Estimates, from a fitted model

# ML-estimated bandgap [electron volts]; ML-estimated thermal expansion coefficient [10⁻⁶/K]; ML-estimated characteristic Debye temperature [K]; ML-estimated bulk modulus [GPa]
Ba$_{2}$Mn$_{0.9}$Eu$_{0.1}$Ag$_{1.86}$Se$_{2}$O$_{2}$ | 1.14 15.8 210 61
Zn$_{0.4}$Sr$_{0.6}$TiO$_{3}$ | 3.27 10.6 505 150
Sn$_{0.94}$Ga$_{0.06}$N$_{2}$ | 2.00 6.5 565 200
Sn0.1Ge0.9Te | 0.62 15.2 206 35
GaH$_{2}$C$_{3}$SCl$_{3}$N | 3.68 24.5 188 10
BaLi$_{1.7}$Cu$_{0.3}$SnS$_{4}$ | 2.34 14.5 278 39
Cs0.5Rb0.5BaCl3 (Pm-3m) | 7.53 33.4 178 21
Al$_{0.6}$Ga$_{0.4}$Sb | 1.31 5.2 284 57